compound, space group, functional, conduction-band effective mass [m_e]
Ba2Fe2Bi2O, "P63/mmc, no. 194", ML-r2SCAN+rVV10, 0.80